Surrogate-model predictions

Formula, System, Method, Remark, Result
silicon, C_i-Fe_i complex, ML-HSE06, -, binding energy (positive if they attract) (C_i(-1) + Fe_i(0) → C_i–Fe_i(-1)) 1.47 eV
bixbyite In2O3, S_O substitution paired with Zr in place of one In atom, ML-estimated HSE06, shallow levels aren't counted, transition level above valence band (+3/+1) 1.26 eV